Estimates, from a fitted model

For each compound: ML-estimated thermal conductivity λ [W/mK]; ML-estimated melting point [kelvin]; ML-estimated highest phonon frequency [cm⁻¹]
Rb2GdLuF8: 2.0, 1263, 452
Mg0.14V6.86O13: 3.3, 1734, 755
ZrBr$_{3.2}$F$_{0.03}$: 1.2, 809, 286
Ge0.71Sn0.29: 7.3, 788, 276
K(NiO)$_2$: 5.4, 1426, 597
Dy3Co5O12: 6.1, 2061, 714
MnPTe$_3$: 3.4, 934, 436
Sr$_2$SnC$_{10}$Br$_2$O$_{10}$: 1.7, 873, 2029
strontium triarsenide: 1.2, 1198, 262
TiCl$_{0.95}$Br$_{0.05}$O: 4.0, 1338, 652
Dy$_4$GaSbO$_9$: 1.5, 1872, 746
ruthenium dinitride: 74, 1519, 895
Mg3Se4: 1.4, 1251, 312
Li$_3$Rh$_3$Sb$_7$: 13, 1180, 323
Nd8Sb2S15: 0.8, 1592, 335
Sc$_{0.97}$Yb$_{0.03}$BO$_3$: 19, 1934, 1298
Zn2C: 14, 1444, 438
Na$_3$CaTb$_3$Se$_7$: 1.6, 1621, 203
Li$_2$CrTiBrO$_4$: 2.4, 1518, 824
K2Se4SnSr: 1.0, 1181, 242
Be$_3$S$_2$Te: 26, 1934, 605
ZrH$_5$Pb$_5$Cl$_3$: 2.3, 604, 1294
Sc$_2$Te$_3$O$_{12}$ (Pbcn): 7.3, 1473, 848
Zr$_{0.99}$Hf$_{0.01}$S$_{0.97}$Se$_{1.03}$ (P$\bar{3}$m1): 6.0, 1550, 321
Si$_3$Bi$_4$S$_{12}$: 0.9, 1087, 579
K$_3$VSe$_4$ (I$\bar{4}$3m): 0.9, 982, 369
Ca$_{21}$Pt$_4$Sb$_{18}$: 1.9, 1761, 213
olivine-type ZnLu$_2$S$_4$: 3.3, 1789, 354
NdNi2P2: 21, 1925, 378
BaFeGeF: 3.1, 1324, 300
CaLaI$_5$: 0.58, 895, 174
Sn(TeO$_3$)$_2$: 2.7, 1088, 794